Estimates, from a fitted model

Columns: ML-estimated band gap [electron volts]; ML-estimated nanoindentation hardness [GPa]; ML-estimated melting point [kelvin]; ML-estimated volume per atom [Å³]
Ag₂PdSe₂, 0.38 0.8 986 19.93
Li₂BaHfO₄, 5.41 5.8 1827 13.44
CaZnS2, 3.53 2.5 1543 21.2
Cu₃Cr₂O₂.₇S₆.₃, 1.04 3.5 976 17.32
Mg(ZnAs)2, 1.10 2.4 1368 19.48
Na₆Sn₂Te₇, 1.25 0.9 833 33.2
In₀.₀₂Ga₀.₉₈N, 3.18 16 2232 11.58
NbMn₂O₅, 2.44 7.5 1752 11.31
PbAs0.92P0.08O2N, 2.77 2.7 960 15.99
Fe₂SeS, 0.93 2.3 1279 17.67
YMnC0.08O2.92, 1.70 11 1948 11.92
AgGa₀.₉₆In₀.₀₄S₂, 2.64 2.4 1236 21.4
CsPbI₂.₄Br₀.₆, 1.97 0.42 773 44.4
Cs2NaTbI6, 3.73 0.65 960 45.0
Ba3Ti2NiSO7, 2.05 6.5 1857 14.76
CuZn₂GaTe₄, 1.50 2.1 1262 27.4
Na₃.₂Ag₀.₈SnSe₄, 1.99 1.3 898 26.7
Ba2Cd7As6, 0.45 2.0 1231 26.1
Cs₁₂Ca₃Br₁₉Cl, 6.26 0.40 970 41.0
Na₂Al₂SnS₆, 2.87 1.8 976 24.2
K₂.₂Ag₀.₈B₆ClO₁₀, 4.76 4.0 1030 13.03
KBe₄P₃, 1.75 6.9 1728 15.75
HoPS4, 3.07 2.5 1292 22.7
NaAlZnSnSe₅, 2.30 2.4 1042 26.6
Ag₃Na₀.₁Au₀.₉S₂, 1.53 0.63 883 19.69
Fe₂Sb₂S₅, 0.77 1.8 1033 20.1
CdSn₀.₇₅Si₀.₂₅P₂, 1.52 5.4 1094 24.0
CaMg₁.₅Zn₀.₅N₂, 2.83 7.9 1636 13.15
Au₇FS₆, 1.36 1.2 797 20.6
Cs2ZnSn3S8, 2.77 1.6 1018 29.1
Pb₀.₉₇Fe₀.₀₃O, 2.01 1.9 1053 19.38
Rb₂.₈K₀.₂Pr₃P₄S₁₆, 3.14 2.1 1161 25.9